Neural-network predictions for possibly hypothetical materials:

crystal  symmetry  method  remark  result
amorphous Si61Mg26Al9Zn4 oxide  -  ML-r2SCAN  a learned potential made the glass  total dielectric constant (electronic + ionic) 5.95
Ga₃In₅Sc₃Dy₅S₂₄(11̄0) surface  P1̄  ML-r2SCAN  -  E_surf 0.56 J/m2
amorphous La47Ti42Lu11 oxide  -  ML-r2SCAN  a learned potential made the glass  total dielectric constant (electronic + ionic) 23.0
Hg₂SF₄  P4/nmm  ML-r2SCAN  -  G 7.9 GPa